Machine-learning estimates for real and hypothetical materials

[ML-r²SCAN+rVV10] (001) BrRe3Se4 surface [P-1, no. 2]: ionization energy = 5.90 eV
[ML-r²SCAN] Hf-Ag-In compound Hf4AgIn3 [P4/mmm, no. 123]: plasma frequency = 4.40 eV
[ML-r²SCAN] PdMo2C2 (palladium molybdenum carbide) [P-3m1, no. 164], (10-11) face: work function = 4.40 eV
[ML-r²SCAN] Ta-Nb-Au compound Ta5Nb4Au [P4/mmm, no. 123], (101) face: work function = 3.89 eV
[ML-HSE06] (001) AgAsO4Sr surface [Cmcm, no. 63], from the bulk band edges: ionization energy = 6.35 eV
[ML-HSE06] K5Mo4SbO16 [P-1], (02-1) surface, from the bulk band edges: ionization energy = 6.57 eV
[ML-r²SCAN+rVV10 with HSE06 band edges] cubic MgSe2(100)/rhombohedral ZnTiO3(10-14): valence offset (film less substrate) = 2.60 eV
[ML-r²SCAN] ScNbO4 (scandium niobium oxide) [P2/c, no. 13], neutral Nb vacancy, Nb-rich: formation energy = 15.25 eV
[ML-r²SCAN with HSE06's shift] amorphous As7Se82S11 (remark: a learned potential made the glass; this method failed a lab check): estimated Tauc gap = 1.52 eV
[ML-HSE06] HISi [P2_1/m, no. 11]: estimated band gap = 2.41 eV
[ML-r²SCAN] In2Cu6As12W2O5 [R-3]: formation energy = -0.45 eV/atom
[ML-r²SCAN+rVV10] non-crystalline La-Nb-Ta-O (cation ratio La:Nb:Ta = 75:16:9) (remark: a learned potential made the glass): Young's modulus = 82 GPa
[ML-r²SCAN with HSE06 band edges] Lu4In2O9 (lutetium indium oxide) [P-3c1, no. 165], O vacancy (remark: further charges may be stable): transition level above valence band (0/-1) = 4.74 eV
[ML-r²SCAN] (111) GeNNiSr surface [P4/nmm, no. 129]: work function = 3.13 eV
[ML-r²SCAN] LuZn [Cmmm]: estimated band gap = 0.00 eV
[ML-r²SCAN] Rh2VTe6 (rhodium vanadium telluride) [C2/m, no. 12], one rhodium and one vanadium atom with their lattice sites swapped, charge: 0: energy to exchange two nearby atoms = 0.59 eV